1. amorphous AlLaHfOxNy (Al:La:Hf = 72:20:8, O:N = 27:73): ML-r2SCAN with HSE06's shift (remark: a learned potential made the glass; this method failed a lab check) predicted Tauc gap 3.69 eV